Estimates, from a fitted model

Typical ML-estimated room-temperature resistivity of Sn₂Al₀.₇₂Ir₅B₀.₆Si₁.₄: 27.6 μΩ cm
Typical ML-estimated room-temperature resistivity of Nb₂Zr₁₀Ce₂B₅C₁₂: 115 μΩ cm